Surrogate-model predictions

Task: estimate the ML-predicted HSE06 hybrid DFT result for the complex formed by a phosphorus-for-hafnium substitution and an indium-for-hafnium substitution in monoclinic HfO₂.
Answer: binding energy (In_Hf× + P_Hf• → (In_Hf-P_Hf)•, energy cost of separating the pair) 0.57 eV

Q: What does ML-predicted HSE06 hybrid DFT give for the complex formed by the nickel interstitial and a tellurium-for-oxygen substitution in cubic Sc₂O₃?
A: The binding energy (neutral defects, energy cost of separating the pair) is 0.7 eV.

Task: estimate the estimated r2SCAN meta-GGA result for Ru migration by the interstitial mechanism in BeO (P63mc) (wurtzite, charge 0).
Answer: migration barrier 1.06 eV

Q: What does ML-HSE06 hybrid DFT give for interstitial C next to interstitial Cr in diamond cubic Si (Fd-3m)?
A: The binding energy (Cᵢ× + Crᵢ• → (Cᵢ-Crᵢ)•, energy cost of separating the pair) is 1.31 eV.

Q: What does estimated HSE06 hybrid DFT give for Si on In's site next to Ta on In's site in zinc-blende InP (F-43m)?
A: The binding energy (Si_In• + Ta_In• → (Si_In-Ta_In)••, energy cost of separating the pair) is -0.24 eV.

Task: estimate the ML-predicted r2SCAN meta-GGA result for Fe migration by the interstitial mechanism in GeO2 (P3121) (α-quartz, charge +1).
Answer: migration barrier 0.24 eV

Task: estimate the ML-estimated HSE06 hybrid DFT result for B on Al's site next to Ga on Al's site in alpha-Al2O3 (R-3c) (remark: shallow levels aren't counted).
Answer: (+/0) level relative to the valence band maximum 0.86 eV

Q: What does estimated HSE06 hybrid DFT give for the complex formed by the carbon interstitial and tin at a substitutional site in diamond-cubic Ge (Fd3̄m)?
A: The binding energy (Sn_Ge× + Cᵢ′ → (Sn_Ge-Cᵢ)′, energy cost of separating the pair) is 0.16 eV.

Q: What does surrogate HSE06 hybrid DFT give for the complex formed by a strontium-for-zirconium substitution and a beryllium-for-zirconium substitution in monoclinic ZrO₂?
A: The binding energy (Be_Zr× + Sr_Zr× → (Be_Zr-Sr_Zr)×, energy cost of separating the pair) is 1.87 eV.

Task: estimate the surrogate r2SCAN meta-GGA result for vanadium hopping between interstitial positions in zinc blende GaP (q = +3).
Answer: migration barrier 1.3 eV

Q: What does ML-r2SCAN meta-GGA give for molybdenum hopping between interstitial positions in fluorite-type CaF₂ (q = +2)?
A: The migration barrier is 2.14 eV.

Task: estimate the estimated r2SCAN meta-GGA result for boron hopping between interstitial positions in rock salt ZrN.
Answer: migration barrier 1.7 eV